Properties predicted by machine learning (not first-principles results)

ML-r2SCAN+U+rVV10 run on CsRb3InHf2ZrSbO12 (P1) finished: shear modulus = 42.5 GPa
ML-HSE06 run on BaMn2OSe2 (P4/mmm) finished: ε_s = 19.6
ML-r2SCAN and r2SCAN+rVV10 run on CsLi2PSe4 (I4/m) finished: ε_s = 7.3
ML-r2SCAN run on CrFe3(1 1 1) (Pm-3m) finished: WF = 4.86 eV
ML-r2SCAN+rVV10 run on SnSc2Se4 bilayer (remark: this method failed a lab check) finished: work of separation W_sep = 0.320 J/m²
ML-RPBE run on TaTi7Al21Au5(0001) (P-3m1) finished: ΔE_OH* (RPBE) = -0.65 eV
ML-r2SCAN run on WCuP2 (R-3m), (0001) surface finished: γ_surf = 1.02 J/m²
ML-r2SCAN with HSE06 band edges run on CoSn2–Ge(110) interface (remark: this method failed a lab check) finished: electron Schottky barrier = 0.64 eV
ML-HSE06 run on CsRhS2(0001) (R-3m), from the bulk band edges finished: valence band maximum below the vacuum level = 1.95 eV
ML-r2SCAN run on largely disordered Ba3Ir on amorphous ZrO2, interfacial oxygen 7 nm⁻² (remark: a learned potential made the glass; this method failed a lab check) finished: effective gate work function φ_m,eff = 3.46 eV
ML-r2SCAN with HSE06 band edges run on RaZr2O5 (C2/m), O interstitial (O_i) (remark: further charges may be stable) finished: (+/0) defect level above the top of the valence band = 0.88 eV
ML-HSE06+SOC run on Hg0.0625Zn0.75Cd0.1875Se/Al0.0625Ga0.9375As heterojunction, coherently strained to (001)-oriented In0.75Al0.25As (remark: this method failed a lab check) finished: valence-band offset (Hg0.0625Zn0.75Cd0.1875Se minus Al0.0625Ga0.9375As) = -0.82 eV
ML-HSE06 with spin-orbit coupling where it matters, over all directions run on YGaN2 (Pmc2_1) finished: electron effective mass m* = 0.30 mₑ
ML-HSEsol run on NpBi (Fm-3m) finished: estimated bandgap energy = 0.00 eV
ML-r2SCAN run on NaLi2ErO3 (P21/c) finished: B_0 = 94 GPa
ML-r2SCAN run on La2N3H3 (P-31m) finished: shear modulus = 28.0 GPa